These calculated values have been blurred a little, so none is exact.

Within approximate r²SCAN, the lowest total energy found for defects 3.85 Å apart minus that of the nearest pair in the +1 charge state for the Ga_Al–Ge_Al pair in sapphire (aluminium oxide) comes to about 0.05 eV.
Entry for Ge on Si's site next to P on Si's site in diamond cubic Si (Fd-3m): approximate r²SCAN lowest total energy found for defects 4.52 Å apart minus that of the nearest pair in the +1 charge state = -0.39 eV.
Our approximate r²SCAN estimate of the lowest total energy found for defects 4.92 Å apart minus that of the nearest pair in the -2 charge state for the N_O–Y_Hf pair in m-hafnium dioxide is -0.35 eV.
For F on O's site next to Sb on Ge's site in rutile GeO2 (P42/mnm), the approximate r²SCAN lowest total energy found for defects 3.45 Å apart minus that of the nearest pair in the +2 charge state is -0.69 eV.
According to approximate r²SCAN, the lowest total energy found for defects 3.85 Å apart minus that of the nearest pair in the +2 charge state for P on Si's site next to Sb on Si's site in diamond cubic Si (Fd-3m) equals 0.0 eV.
The approximate r²SCAN lowest total energy found for defects 4.37 Å apart minus that of the nearest pair in the +2 charge state for the Ge_Al–Hf_Al pair in wurtzite aluminum nitride is -0.1 eV.
When the Al_Zr–C_O pair in ordered Hf0.5Zr0.5O2 (Pc, ordered mixed crystal) is treated with approximate r²SCAN, the lowest total energy found for defects 4.47 Å apart minus that of the nearest pair in the -3 charge state is about -0.11 eV.
Here the lowest total energy found for defects 4.52 Å apart minus that of the nearest pair in the -1 charge state for Bi on Si's site next to Pt on Si's site in diamond cubic Si (Fd-3m) (remark: Bi_Si–Pt_Si(-1) has rearranged away from the named sites) is given by approximate r²SCAN as 0.17 eV.
For the C_O–F_O pair in monoclinic zirconium oxide, the lowest total energy found for defects 4.3 Å apart minus that of the nearest pair in the -1 charge state expected from approximate r²SCAN is about 0.13 eV.
What does approximate r²SCAN give for the lowest total energy found for defects 3.43 Å apart minus that of the nearest pair in the +2 charge state of the F_O–Hf_Al pair in α-aluminium oxide? about -0.14 eV.
